A fitted model's guesses for materials that may not exist:

ML-HSE run on tetragonal magnesium nickel antimonide (Mg3Ni2Sb) (space group P4/mmm) finished: predicted E_g = 0.00 eV
ML-HSEsol run on cubic cadmium magnesium tin selenide (Cd12Mg3SnSe16) (space group I-43m) finished: predicted E_g = 1.14 eV
ML-HSE run on monoclinic Ba3YInAsS3O5 (space group Cm) finished: predicted E_g = 1.70 eV
ML-HSE run on rhombohedral Fr2KAg3Bi2 intermetallic (space group R-3m) finished: predicted E_g = 1.48 eV
ML-HSE run on vacancy-ordered double perovskite rubidium hexaiodopalladate finished: predicted E_g = 0.47 eV
ML-DD-r2SCANH with spin-orbit coupling run on KAlCuO3 (space group I-4) finished: predicted E_g = 4.49 eV
ML-HSE run on rhombohedral Rb4LiSn2AsO7 (space group R3m) finished: predicted E_g = 3.66 eV
ML-HSE run on hexagonal indium silver telluride (In21Ag3Te16) (space group P-6m2) finished: predicted E_g = 0.05 eV
ML-HSE run on Bi7Ti16SbO44 (space group P1) finished: predicted E_g = 3.32 eV
ML-GW (G0W0 from r2SCAN) run on orthorhombic potassium terbium lithium selenide (KTb2LiSe4) (space group Cmcm) (remark: 4f levels left out) finished: predicted E_g = 2.97 eV
ML-HSE run on orthorhombic LiGe3P3 (space group Pmc21) finished: predicted E_g = 1.53 eV
ML-HSE run on InTl2Cl6 (space group P-31m) finished: predicted E_g = 0.00 eV
ML-HSE run on BeAlMoO4 (space group Pnma) finished: predicted E_g = 3.75 eV
ML-DD-RSH-CAM with spin-orbit coupling run on Ac2ZnS4 (space group Pnma) finished: predicted E_g = 3.97 eV
ML-DD-RSH-CAM with spin-orbit coupling run on monoclinic lanthanum tin fluoride (LaSnF7) (space group P21) finished: predicted E_g = 11.26 eV
ML-HSE run on Rb3Ra2UO6 (space group C2/m) finished: predicted E_g = 3.16 eV